Within ML-r²SCAN+rVV10, Li(110) [Im-3m] on ZnAl2O4(110) [Fd-3m] (remark: this method failed a lab check) is found to have a work of separation of 2.09 J/m2.